ferroelectric orthorhombic hafnia, Co on the Hf site (CoHf), optimal growth conditions for forming the defect by ML-r2SCAN with HSE06 band edges (remark: further charges may be stable) -> formation energy with Fermi level at valence band top (charge +2) 1.24 eV
HfRhSn (P-62m) by ML-r2SCAN meta-GGA -> mean interband ε2 from 800 to 2500 nm 15.0